Machine-learning estimates for real and hypothetical materials:

When CaYAgO3 [P2_1/m] (T = 300 K) is calculated with ML-r2SCAN meta-GGA, the lattice thermal conductivity is 6 W/m·K.